Output of a DFT surrogate for possibly hypothetical materials (not simulated directly)

Co3Si5 (space group R-3m, no. 166), (0001) face by ML-RPBE → adsorption energy of O by RPBE 0.0 eV